{"formula": "P6Sb9Ti25", "sg": "I4/mcm, #140", "xc": "ML-DFT (LDA)", "E_form [eV/atom]": -0.90}